Provenance: each value below was estimated by a machine-learned model emulating the named method, and none was calculated or measured. Some random noise has been added.

We consider the Re(0001)/molybdenum disilicide-type MoSi2(001) junction incorporating Mg impurities at 9.1e14 cm⁻² (remark: this method has passed no lab check, and failed one on pairs that react), for which the ML-r2SCAN+rVV10 work of separation (relaxed, with the impurity staying on whichever surface gives the lower energy) is 2.7 J/m².
In the case of interstitial Au and Sn at a site normally held by In on neighbouring sites in crystalline InGaZnO4, with Ga and Zn ordered in rows, the defect binding energy (pair and separate parts all uncharged, positive means bound) from ML-HSE06 is 0.7 eV.
Based on ML-r2SCAN, the bulk-to-interface transfer energy (dopant energy at the best interface site minus that in the semiconductor) for Ge occupying one Si site at the Mo3Si/Si(111) interface (remark: an idealized interface) is estimated at 0.5 eV.
Checked the ML-HSE06 binding energy of the added interstitial for the defect in Si made by adding a single O interstitial to a monovacancy with two C substituted in its first shell (remark: all defects neutral) and got 2.9 eV.
The predicted relaxed interfacial work of separation for Rh(001)/SiC(10-10) (4H structure) with an amount of Mg equivalent to 1/4 ML between film and substrate (remark: this method failed its lab check), using ML-r2SCAN+rVV10, is about 3.3 J/m².
For Au(001)/Si-ended FeSi-type CoSi(111) with 0.94 ML of C between film and substrate (remark: not checked against measurements), the ML-r2SCAN interfacial work of separation (both surfaces relaxed, impurity retained by the one that binds it more strongly) is 0.6 J/m2.
The short answer is that the ML-r2SCAN best-site segregation energy for the Mg_Si substitutional defect where Gd meets SiGe(001) (remark: an idealized interface) is -2.1 eV.
With the ML-HSE06 functional, the vacancy-dopant cluster binding energy (amount by which the neutral cluster lies below all its isolated neutral parts) for the vacancy-centred ZnBeV cluster in silicon works out to 3.29 eV.
At the ML-r2SCAN level, the relaxed separation work for FeSi-type RhSi(110) coated with Pb(001), with C at a coverage of 1.12 ML at the boundary (remark: not checked against measurements) is 0.76 J/m².
Here the pair dissociation energy (energy needed to split the neutral pair into isolated neutral defects) for the nearest-neighbour configuration of Si occupying one Ga site and Ba on the Ga sublattice in Ga2O3 is given by ML-HSE06 as 3.40 eV.
For an interface holding S at a dose of 1.3e15 cm^-2 between Pd(111) and tetragonal zirconia-type HfO2(101) (remark: not checked against measurements), ML-r2SCAN gives the work of separation as about 0.22 J/m².
